compound	space group	theory	resistivity times mean free path along worst axis [×10⁻¹⁶ Ω m²]
Pt3Ru2W3	Immm, no. 71	ML-r2SCAN meta-GGA	22.8